Machine-learning estimates for materials that may not exist

compound; space group; functional; shear modulus μ [GPa]
Rb2Mn3In9Ag3Te19; Cm; ML-r2SCAN+rVV10; 10.9
Ba2Ru16Sc; R3m; ML-r²SCAN; 57
Ra2Fe2GeO7; P2_1, no. 4; ML-r2SCAN+U; 32.1
Mg3CoSi6Pd23; Pmc2_1, no. 26; ML-r²SCAN; 53